tetragonal ZnSbTaO6 [P42nm]; ML-r2SCAN+rVV10; G: 95 GPa
SrZrO3/PbZr0.25Ti0.75O3 heterostructure, strained to BaHf0.25Ti0.75O3 (001); an ML model of a dielectric-dependent hybrid with spin–orbit coupling (remark: this method failed a lab check); conduction band lineup (PbZr0.25Ti0.75O3 measured from SrZrO3): -1.97 eV
monoclinic BaAs2 [Pc], point defect H_i; ML-hybrid DFT (HSE06) (remark: further charges may be stable); charge-state transition level (0/+1) referenced to the VBM: 0.79 eV
tetragonal Na2HI [P4/nmm]; ML-hybrid DFT (HSE06); ε_inf: 3.16
orthorhombic CsAc2F7 [Cmmm], (131) face; ML-DFT (r2SCAN); specific surface energy: 0.41 J m-2
orthorhombic RaFeSi4O10 [P21212]; ML-r2SCAN+U and HSE06; ε_inf: 2.56
Al4Bi3As [P-43m]; ML-hybrid DFT (HSE06); estimated VBM–CBM gap: 0.66 eV
amorphous Ge0.79Zr0.21Ox; ML-r2SCAN+rVV10 (remark: a learned potential made the glass); density: 4.07 g/cm3